Estimates for ideal, clean interfaces

1. CaPtF6(01-12) with a TiN(100) overlayer: ML-estimated r2SCAN+rVV10 (remark: this method failed a lab check: work of separation) work of separation 1.85 J/m²
2. Fm-3m Ag(111) on Pm-3m Fe4N(100): ML-estimated r2SCAN+rVV10 work of separation 2.89 J/m²